Estimates, from a fitted model

For each compound: ML-estimated enthalpy of formation [eV/atom]; ML-estimated melting point T_m [K]; ML-estimated thermal conductivity λ [W/mK]; ML-estimated highest zone-center phonon frequency [cm-1]; ML-estimated average atomic volume [Å³/atom]
LiH2I0.23Br0.77O = -1.33 599 1.07 2415 14.20
CuI2 = -0.23 649 1.48 184 32.1
NbB6 = -0.17 2376 40.0 1149 8.52
Na2C2F4 = -1.98 594 2.73 1355 13.41
Tl3NO3 = -0.48 554 0.75 901 19.56
Ca2TlNb3O10 = -2.90 1675 1.38 877 13.79
TlIO2F2 = -1.11 542 0.497 716 18.07
AlIr0.96Ni0.04 = -0.93 2269 68 364 13.35
AgBaN (space group R3m) = -0.36 1154 2.04 537 22.8
BaZnIr4SiC3 = -0.32 1909 7.6 937 14.74
As4H4 = 0.14 384 3.93 1727 16.30
LaNi4.97Co0.03 = -0.26 1605 31.7 286 14.36
Ca3CuGeO6 = -2.56 1779 2.26 802 12.80
GeP2 = -0.11 990 13.1 427 18.50
Mn4B2Fe5Si = -0.26 1592 9.6 606 10.62
SbH4BrO4 = -1.09 633 1.95 3253 12.31
Mg2Fe3Cl13 = -1.40 599 1.89 413 23.6
ZrHgBr5 = -1.30 660 0.52 264 31.9
TeF2 = -1.66 588 1.89 484 18.07
MoS2Cl12 = -0.54 361 1.24 553 26.8
SrSiF6 = -3.81 886 2.68 743 12.12
Li6CdP2O9 = -2.52 1363 2.48 1094 10.14
La2S2O (space group P21/c) = -3.00 1949 2.31 429 22.3
CdSb2 = -0.03 723 2.11 183 31.0
V0.99Rh0.01Ni3 = -0.17 1586 39.2 277 11.21
NaIn5Ir3S14 = -0.68 1356 2.21 375 20.7
RbReS4 = -0.68 878 1.65 510 27.1
Ag0.81Te0.19 = -0.05 1072 12.6 157 20.1
O6Pb3Se = -1.10 1086 1.14 819 17.16
Al2O16Ti5 = -3.12 1802 4.88 880 11.14
Ce3Ga = -0.39 1061 4.38 166 28.4
MnF4 (space group Pnma) = -2.33 512 2.61 700 12.45